| Compound | Symmetry | Theory | Result |
|---|---|---|---|
| Ir2Au | I4/mmm | ML-r²SCAN | minimum unscreened plasma energy over polarizations 6.10 eV |
| trigonal lithium tin oxide Li2SnO2 | P-3m1 | ML-r²SCAN | volume per atom 12.1 A^3/atom |